ML estimates for known or invented materials (not simulated directly):

## amorphous aluminum oxynitride (N/(N+O) = 0.2)
ML-r²SCAN+rVV10 results
remark: a learned potential made the glass
formation energy: -2.81 eV/atom

## Hf4TaN4 (103) surface (P-1)
ML-r2SCAN results
surface energy: 1.77 J/m²